Surrogate-model predictions for materials that may not exist.

ML-DFT (r2SCAN) run on VMo (space group Fd-3m), Mo and V on each other's sites, charge: 0 finished: energy cost of swapping two nearby atoms = 0.32 eV
ML-r2SCAN+rVV10 run on VGaI bilayer (remark: this method failed a lab check) finished: energy per unit area required to separate the layers = 0.283 J/m2
ML-DFT (r2SCAN) run on amorphous SiO2/HfO2 interface modified by an oxide layer of 75 at.% Sn and 25 at.% V on a cation basis (remark: a learned potential made the glass; this method failed a lab check; the HfO2 is largely crystalline) finished: threshold voltage shift = -0.080 V
ML-r2SCAN with HSE06 band edges run on Sr2MgTeO6 (space group #12), Sr(Mg) center, in the growth environment that most promotes this defect (remark: further charges may be stable) finished: formation energy ΔEf with the Fermi level at the center of the bandgap = 2.16 eV
an ML model of a learned potential run on amorphous As78Mg22 oxide finished: mass density = 3.49 g/cc
ML-hybrid DFT (HSE06) run on PbSrCaMgSi2O8 (space group #156) finished: high-frequency dielectric constant = 3.36
ML-r2SCAN+rVV10 with HSE06 band edges run on AuIn2(111)–1L-SnSe interface (remark: this method failed a lab check) finished: Schottky barrier height for electrons = 0.65 eV
ML-r2SCAN+rVV10 run on AuBi3 (space group R-3m) finished: plasma frequency = 7.77 eV
ML-RPBE run on Ce2InSb3(116) (space group #115) finished: RPBE Ead(OH) = -1.37 eV
ML-r2SCAN+rVV10 run on amorphous Sb6P11Te83 (remark: a learned potential made the glass) finished: mass density = 5.55 g/cc
ML-r2SCAN+rVV10 with HSE06 band edges run on Pt(111) [Fm-3m]/InSe(0001) [R3m] (remark: this method failed a lab check) finished: Schottky barrier height for electrons = 0.18 eV
ML-r2SCAN+rVV10 run on SnO2(110) [P4_2/mnm] grown on SrSnO3(001) [Pnma] (remark: this method failed a lab check) finished: work per unit area to separate the interface into two free surfaces = 2.33 J/m2